Sr2SO [P63/m], at 300 K by ML-r2SCAN -> κ_L (isotopically pure) 3 W m-1 K-1